# Surrogate-model predictions

When triclinic Cl7HgSe (P1) is calculated with ML-r2SCAN+U+rVV10, the shear modulus is 5.5 GPa.
We ran ML-r2SCAN with HSE06 band edges on GaSb (110) contacted by PdSn4 (remark: this method failed a lab check) and found that its n-type Schottky barrier is 0.46 eV.